Ca2Rh2Zn (space group Immm) by ML-DFT (r2SCAN) → imaginary part of the relative permittivity at 633 nm 14.4
Ba2Ca6Zr (space group C2/m) by ML-DFT (r2SCAN) → DOS at the Fermi level 0.87 per eV per atom